Estimates, from a fitted model

# ML-estimated formation enthalpy [eV/atom]; ML-estimated average atomic volume [Å³]; ML-estimated Debye temperature [K]
TcCl3.76Br0.24 | -0.90 24.9 180
Lu2 Pb2 S5 | -1.46 24.5 210
Ge0.1As0.9Se | -0.15 26.1 190
Mn1 N2 | 0.06 10.95 490
Cl1 Eu1 Se1 | -2.24 25.1 210
Mn12 Pr1 | -0.04 14.05 390
Dy1 In2 Ir1 (Cmcm) | -0.64 21.2 210
Fe1 Hf1 | -0.29 15.66 370
HoIr3Al9 | -0.76 16.08 400
Dy1 Ga4 Y1 | -0.71 20.7 320
Ga5 La1 O14 S1 Ti1 | -2.41 11.90 470
As1 O7 Sm3 | -3.22 13.69 420
As17 Tb10 | -1.18 22.2 280
Ge1 Sc4 Se3 (I4/mmm) | -1.65 20.5 360
Ni1 Si4 Y1 | -0.56 16.20 530
B4.0953Ga0.1267C | -0.09 7.83 1300
Ag3 As1 Pd5 | -0.22 15.67 240
potassium calcium bromide | -2.27 33.2 180
Mo0.12Ir1.88 | -0.03 14.21 410
Br2 Cs2 Hg1 I5 K1 | -1.16 43.9 98
Er1 O3 Sc1 | -3.94 12.17 510
B5 I1 O9 Sr2 | -2.80 13.07 400
Ag3 Gd5 | -0.24 27.1 160
V0.9312W0.0388Sb2 | -0.16 20.4 250
Eu1 In5 | -0.35 27.4 160
Br2 H8 Ni1 O4 | -0.97 11.12 290
elpasolite Cs2NaLuF6 | -3.62 18.24 250
Cl5 Ni2 Rb1 | -1.34 23.6 200
Cl6 K1 Rb2 Sc1 | -2.38 30.6 210
strontium disulfate | -2.05 14.91 290
ZnRh4 | -0.13 13.89 390
Ba2 Ca3 O13 Ti4 Y1 | -3.44 12.86 500